Surrogate-model predictions for possibly hypothetical materials.

ML-r2SCAN gives tetragonal Mn₃AsN (P4/nbm) a logarithmic derivative of the magnetic moment with respect to volume of 0.6.
ML-r2SCAN gives monoclinic CoNi₈Rh₄ (C2/m) a logarithmic derivative of the magnetic moment with respect to volume of 0.7.